Formula	Method	Remark	Reversible work of separation per unit interface area [J m⁻²]
stack of two NiI₂ monolayers	ML-r2SCAN+rVV10	this method failed a lab check	0.23
stack of two Nb₃ClI₇ monolayers	ML-r2SCAN+rVV10	this method failed a lab check	0.24
bilayer CrSbS4	ML-r2SCAN+rVV10	this method failed a lab check	0.27
stack of two BiPSe₄ monolayers	ML-r2SCAN+rVV10	this method failed a lab check	0.25
stack of two WNiI₅ monolayers	ML-r2SCAN+rVV10	this method failed a lab check	0.23
stack of two SnO₂ monolayers	ML-r2SCAN+rVV10	this method failed a lab check	0.38
bilayer AsS2	ML-r2SCAN+rVV10	this method failed a lab check	0.29
bilayer PdP	ML-r2SCAN+rVV10	this method failed a lab check	0.49
bilayer TaW2Te3	ML-r2SCAN+rVV10	this method failed a lab check	0.37
stack of two TaOsCl₄ monolayers	ML-r2SCAN+rVV10	this method failed a lab check	0.24
bilayer ScCl3	ML-r2SCAN+rVV10	this method failed a lab check	0.16
stack of two Bi₃S₄ monolayers	ML-r2SCAN+rVV10	this method failed a lab check	0.32